ML-DFT-r2SCAN predicts that Cr4Al3 in I4/mmm has an enthalpy of formation of -0.12 eV per atom.
ML-DFT-r2SCAN gives Cu3Be on amorphous ZrO2 (remark: a learned potential made the glass; this method failed a lab check) an EWF of 3.99 eV.
ML-HSE06 + spin-orbit coupling predicts that a HgxMg1−xSe (x = 0.3125)/CdS1−xSex (x = 0.4375) heterostructure on InAs(001) (remark: this method failed a lab check) has a conduction-band edge of CdS0.5625Se0.4375 above that of Hg0.3125Mg0.6875Se of -0.21 eV.
ML-DFT-r2SCAN gives CuAlZr in Imma, orthorhombic a bulk modulus of 128 GPa.
ML-r2SCAN+rVV10 gives AuCd4NaSi4F30 in P1, triclinic an enthalpy of formation of -2.77 eV per atom.
ML-DFT-r2SCAN predicts that the Al2O3–Ir3La interface (remark: a learned potential made the glass) has an unrelaxed work of adhesion of 1.98 J/m2.
ML-DFT-r2SCAN predicts that K4(H2P2O7)2·H2O in C2/c, monoclinic (remark: without LO-TO splitting) has a highest optical phonon frequency at Γ of 3177 1/cm.
ML-DFT-r2SCAN gives Y6Sc2Zn7Co4Ge5 in P4mm an enthalpy of formation of -0.55 eV per atom.